At the ML-r²SCAN+rVV10 level, CrGe3Sb4 in No. 215 shows a bulk modulus K of 47.9 GPa.